formula; space group; theory; estimated band gap [eV]
Cs2HgSnS4; C2/m; ML-HSE06; 3.06
Hg2CdSeS2; Imm2; ML-HSE06; 0.63